Values estimated by a neural network for real and hypothetical materials

Crystal & Space group & Method & Highest longitudinal-optic (LO) polar mode frequency [cm-1] \\
\hline
InCoZrF$_{6}$ & Cm & ML-r²SCAN+rVV10 and r²SCAN & 575 \\